crystal	space group	case	method	surface energy [J/m2]
Fe5Sr3	Cmmm	(201) surface	ML-r²SCAN	0.59